Values estimated by a neural network for known or invented materials:

When La6Zn29Ag14Au2 in C2/m, monoclinic is calculated with ML-r2SCAN, the width of hyperbolic range is 0.000 eV. We ran ML-r2SCAN on ZnTa3O7N in Cm, monoclinic and found that its Young's modulus is 179 GPa. We ran ML-r2SCAN on NRhIr6 in Fm-3m, cubic and found that its interband ε2 (1.5 eV) is 38.2. We ran ML-r2SCAN on Ba6RhAg in P-31c, trigonal and found that its mean sound speed is 1.41 km/s. We ran ML-r2SCAN on Yb3YGa8Co6Pb2 in P4/mmm, tetragonal and found that its lowest plasmon is 14.4 eV. When Mo8Ru in I4/mmm, tetragonal is calculated with ML-r2SCAN, the volume is 15.4 Å³/atom. We ran ML-HSE06+SOC on the junction between InAlAs (In fraction 0.625) and ZnSe grown on InP(001) and found that its estimated second layer's gap is 1.92 eV. When La3Ga2I2 in C2/m, monoclinic is calculated with ML-r2SCAN+rVV10, the mean interband ε2 from 800 to 2500 nm is 13.5. When Y3RhPt2AlSn2 in Amm2 is calculated with ML-r2SCAN, the resistivity times mean free path along best axis is 10.7 ×10⁻¹⁶ Ω m². When Mo2PtAl in Pmm2, orthorhombic is calculated with ML-r2SCAN, the permittivity at 633 nm (ε2) is 28.4. We ran ML-r2SCAN+rVV10 on Zn(0001) on Ti-ended Ti2SC(0001) (211 MAX structure) (remark: this method failed a lab check) and found that its work of adhesion (at most twice the metal's surface energy) is 1.14 J/m². When Ag2Ti2O5 in Cm is calculated with ML-r2SCAN, the estimated least direct gap is 1.97 eV. We ran ML-r2SCAN on Cu2Ir3Pt in P4/mmm, tetragonal and found that its longitudinal sound speed is 4.83 km/s. When BaTeS2 in P-421m, tetragonal is calculated with ML-r2SCAN+rVV10, the widest phonon gap is 72 cm-1. We ran ML-r2SCAN on CuCo3S8 in R-3, rhombohedral and found that its Young's modulus is 157 GPa. We ran ML-r2SCAN on BaCoZrS4 in Imma, orthorhombic and found that its longitudinal sound speed is 4.52 km/s. We ran ML-r2SCAN on LaY3Bi4S12 in Pnma, orthorhombic (at 300 K) and found that its lattice thermal conductivity (c) is 1.02 W/(m K). When InFeMo4O12 in P-31m, trigonal is calculated with ML-r2SCAN, the Poisson ratio is 0.284. When Ni5Al3Pd2 in Cmcm, orthorhombic is calculated with ML-r2SCAN, the width of hyperbolic range is 0.000 eV. When C16H16NO2Ru in P-1 is calculated with ML-r2SCAN+SOC, the conduction spin splitting is 0.0 meV. We ran ML-r2SCAN+U on BaS(PO4)2 in C2/m, monoclinic and found that its vibrational free energy (50 K) is 92.1 meV/atom. We ran ML-r2SCAN on Ca2Ag3Au4La in R-3, rhombohedral and found that its interband ε2 (0.5 eV) is 78. We ran ML-r2SCAN on Ca14Zn8Ni11SnPt7 in R3m and found that its bulk over shear modulus is 2.41. We ran ML-r2SCAN on Mg5HfCo6 in Cmmm, orthorhombic and found that its width of hyperbolic range is 0.000 eV.